Machine-learning estimates, not calculations

ML-predicted HSE06 run on crystalline InGaZnO4, with Ga and Zn ordered in rows, Cd_In-P_O complex (remark: shallow levels aren't counted) finished: location of ε(0/-1) above the valence band edge = 2.36 eV
ML-predicted HSE06 run on wurtzite AlN (P63mc), P on Al's site next to interstitial Li (remark: shallow levels aren't counted) finished: energy of the -2/-3 transition above the valence band top = 5.59 eV